Neural-network predictions for possibly hypothetical materials

With ML-r2SCAN+rVV10 with HSE06 band edges, we obtain for a cubic Mo3Ge(110)/tetragonal BiOF(001) Schottky contact (remark: this method failed a lab check) a Schottky barrier Φ_n of 0.56 eV.

Calculations on a hexagonal Hf(10-10)/orthorhombic Sr3Sn2O7(100) Schottky contact with ML-r2SCAN+rVV10 with HSE06 band edges (remark: this method failed a lab check) yield a Schottky barrier Φ_n of -0.25 eV.

Calculations on a CsCl-type PrHg(100)/hexagonal Al5C3N(0001) Schottky contact with ML-r2SCAN+rVV10 with HSE06 band edges (remark: this method failed a lab check; 4f levels left out) yield a Schottky barrier Φ_n of 0.31 eV.

Calculations on a cubic ZrRh3(110)/orthorhombic LaScO3(100) Schottky contact with ML-r2SCAN+rVV10 with HSE06 band edges (remark: this method failed a lab check) yield a Schottky barrier Φ_n of 2.35 eV.